Estimates from a network trained on simulations for known or invented materials:

Formula & Space group & Method & Result \\
\hline
Zr5CuIn3 & P63/mcm & ML-r2SCAN meta-GGA & plasma energy 2.70 eV \\
SrP3Ag & P21/m & ML-r2SCAN meta-GGA & plasma energy 1.52 eV \\
Sc5Ni2Cu & I4/mcm & ML-r2SCAN meta-GGA & plasma energy 2.14 eV \\
YNiAuN & P4/nmm & ML-r2SCAN meta-GGA & plasma energy 3.90 eV \\
Cs3Sb2 & C2/c & ML-r2SCAN+rVV10 & plasma energy 0.70 eV \\
Ca2Ni2Au & Immm & ML-r2SCAN meta-GGA & plasma energy 3.94 eV \\
Ca5Sc5Ni8Pd2 & P4/mmm & ML-r2SCAN meta-GGA & plasma energy 3.44 eV \\
Ca3AgGe3 & Cmcm & ML-r2SCAN meta-GGA & plasma energy 2.49 eV \\
CaLa2In & P4/mmm & ML-r2SCAN meta-GGA & plasma energy 2.66 eV \\
ThCuIn & F-43m & ML-r2SCAN meta-GGA & plasma energy 0.96 eV \\
ZrTiTlBi & Pm-3m & an ML model of the bands' velocities (r2SCAN, with PBEsol's spin-orbit correction) & r2SCAN plasma frequency 3.37 eV \\
Y2AgZn3 & P4mm & ML-r2SCAN meta-GGA & plasma energy 4.09 eV \\
ZrPtZn2 & Cmcm & ML-r2SCAN meta-GGA & plasma energy 4.05 eV \\
ScV4Sn & F-43m & ML-r2SCAN meta-GGA & plasma energy 2.27 eV \\
LaY2Pt2 & P4/mbm & ML-r2SCAN meta-GGA & plasma energy 2.92 eV \\
FCaRhIr & F-43m & ML-r2SCAN meta-GGA & plasma energy 4.81 eV \\